Machine-learning estimates, not calculations

{"compound": "Fm-3m Na2Se(111) on Pnna BiTaO4(010)", "method": "ML-r2SCAN+rVV10", "W_sep [J/m^2]": 0.88}
{"compound": "orthorhombic TiSi (110)/tetragonal Y2BiO2 (101) stack", "method": "ML-r2SCAN+rVV10", "W_sep [J/m^2]": 1.37}